All results below come from a machine-learned surrogate that estimates what the named method would give; none is a calculation or measurement. Some random noise has been added.

System: the first-neighbour pair formed by Li on the Y sublattice and a single Sc interstitial in bixbyite Y2O3; functional: surrogate HSE06; neutral binding energy (referenced to the two isolated neutral defects, positive if pairing is favoured): 8.60 eV.
Note on GeO2 (P3121) with the Ru_i defect sitting right next to the W interstitial: defect binding energy (pair and separate parts all uncharged, positive means bound) with surrogate HSE06 is 2.7 eV.
Applied to a single H interstitial and an interstitial Li atom side by side in BAs (F-43m), surrogate HSE06 gives the pairing energy (isolated neutral defects minus neutral pair, positive if bound) as 1.24 eV.
The association energy (energy released on pairing, with all species neutral) obtained with surrogate HSE06 for the Pt-on-Ti substitution immediately neighbouring the V_Sr defect in tetragonal SrTiO3 is 0.0 eV.
Surrogate HSE06 | a single Zn interstitial immediately neighbouring the In-on-Al substitution in Al2O3 (C2/m) | pair binding energy (energy of the isolated neutral defects minus that of the neutral pair) | 0.8 eV
Surrogate HSE06 binding energy (energy released when two neutral defects form a neutral pair) for hexagonal La2O3 containing substitutional Br on the O site and Li at a site normally held by La as nearest neighbours: 4.7 eV.
Surrogate HSE06 puts the pairing energy (isolated neutral defects minus neutral pair, positive if bound) for substitutional Br on the Se site immediately neighbouring an interstitial Fe atom in WSe2 (P63/mmc) at -0.1 eV.
Surrogate HSE06 puts the association energy (energy released on pairing, with all species neutral) for 4H-SiC containing one O atom in an interstitial position and the Sb-on-C substitution as nearest neighbours at 2.15 eV.
With the surrogate HSE06 functional, the binding energy for the nearest-neighbour configuration of interstitial Hf and one Si atom in place of a host As atom in In0.5Ga0.5As, with In and Ga in alternate (001) planes (the real alloy is mostly random) (remark: all defects neutral) works out to about 1.5 eV.
In the case of an extra C atom between lattice sites as a nearest neighbour of W on the Cd sublattice in CdTe, the binding energy (cost of moving the two defects far apart, all species neutral) from surrogate HSE06 is about 3.9 eV.
Based on surrogate HSE06, the defect-pair binding energy for the Br-on-O substitution and C on the O sublattice on neighbouring sites in SrTiO3 (remark: all defects neutral) is estimated at about 2.3 eV.
The value we adopt for the surrogate HSE06 defect-defect binding energy of substitutional Zn on the Al site as a nearest neighbour of Sb substituting for O in θ-Al2O3 (remark: all defects neutral) is 2.5 eV.
The association energy (energy released on pairing, with all species neutral) that surrogate HSE06 assigns to Sc2O3 with a single Zn atom replacing Sc sitting right next to a vacancy left by a missing Sc atom is -0.91 eV.
